Approximate values from a learned model for possibly hypothetical materials (not simulated directly):

According to ML-HSE, Na on Ga's site in Na7Ga16CuS32 [Cc] (remark: further charges may be stable) has a (0/1-) defect level above the top of the valence band of 0.58 eV. At the ML-DD-RSH-CAM level, S_F in YF₃ [P6₃/m] (remark: further charges may be stable) shows a (0/1-) defect level above the top of the valence band of 7.41 eV.